Calculated results with some random noise added

Task: estimate the approximate HSE06 result for S on O's site next to Sc on Hf's site in monoclinic HfO2 (P21/c) (remark: the host may rearrange around S_O–Sc_Hf(+7); S_O–Sc_Hf(+7) may not be converged; S_O(+8) may not be converged; a level of S_O–Sc_Hf may be missing).
Answer: complex binding energy for S$_{\mathrm{O}}^{+8}$ + Sc$_{\mathrm{Hf}}^{-1}$ -> (S$_{\mathrm{O}}$–Sc$_{\mathrm{Hf}}$)$^{+7}$ (positive if bound) 2.17 eV

Q: What does approximate HSE06 give for the Ga$_{\mathrm{Hf}}$-Sc$_{\mathrm{Hf}}$ associate in monoclinic HZO (Pc) (long-range-ordered alloy) (remark: the host may rearrange around Ga_Hf–Sc_Hf(0))?
A: The complex binding energy for neutral defects (positive if bound) is 1.17 eV.